Estimates, from a fitted model

# ML-estimated volume per atom V₀ [Å³]; ML-estimated enthalpy of formation [eV/atom]
UH2CS3F3 is 16.4, -1.5
UP2Au4 (Pnma) is 18.4, -0.37
PaIn15Br25 is 33, -0.9
Th4TeBr4 is 30, -1.5
DyNpZn2O6 is 12.3, -2.9
ThTaB4 is 11.4, -0.77
TeH8Th4I2 is 17.8, -0.9
ThTl2Ag2Se4 is 27, -0.8